Y5Rh2Pt2 (P-3m1) by ML-r2SCAN => heat of formation -1.01 eV atom⁻¹
Rb3Li2TlV2Cl12 (P-1, no. 2) by ML-r²SCAN+U+rVV10 => hole mass 9.2 m_e
GdMnB4 (Pbam) by ML-r2SCAN (remark: without LO-TO splitting) => highest optical phonon frequency at Γ 923 1/cm
Ra7MgSn12O32 (C2/m, no. 12) by ML-r2SCAN => ε∞ (r2SCAN) 3.57
amorphous Al66Hf25Ti9 oxynitride with 23% N by ML-r²SCAN+rVV10 (remark: a learned potential made the glass) => E_form -2.88 eV atom⁻¹
LaCa4Ga2 (P21/m, no. 11) by ML-r2SCAN => heat of formation -0.35 eV atom⁻¹
glassy 46Al2O3–15.3Ta2O5–29ZrO2–9.7SiO2 (mol%) by ML-r²SCAN+rVV10 (remark: a learned potential made the glass) => mass density 4.82 g/cc
amorphous SiO2/HfO2 with an oxide layer of 75% La and 25% Ce by ML-r2SCAN (remark: a learned potential made the glass; this method failed a lab check; the HfO2 is largely crystalline) => threshold voltage shift -0.578 V
orthorhombic Ca2Sn(001) on a monoclinic Y2MoO6(100) substrate by ML-r²SCAN+rVV10 with HSE06 band edges => valence band offset (Ca2Sn relative to Y2MoO6) 3.12 eV
Nb(110)/BaO-terminated BaZrO3(001) (cubic perovskite type) by ML-r²SCAN+rVV10 (remark: this method failed a lab check) => W_sep 1.03 J/m²
defect pyrochlore potassium metatantalate by ML-HSE06 (remark: without LO-TO splitting) => highest optical phonon frequency at Γ 904 1/cm
GaPtO3 (P-31m, no. 162) by ML-r2SCAN (remark: without LO-TO splitting) => highest optical phonon frequency at Γ 686 1/cm
Mo (Im-3m), dilute Te solute by ML-r2SCAN => solution energy E_sol (elemental solute reference) 1.59 eV
rhombohedral Ca2PI(10-14) contacted by cubic V3Sn(110) by ML-r²SCAN+rVV10 with HSE06 band edges (remark: this method failed a lab check) => n-SBH 0.38 eV
Mg2Re4Si5(101) slab (Ibam, no. 72) by ML-r2SCAN => vacuum work function 4.27 eV
fcc Pt(110) grown on β-BeO2H2(101) by ML-r²SCAN+rVV10 (remark: this method failed a lab check) => W_sep 0.79 J/m²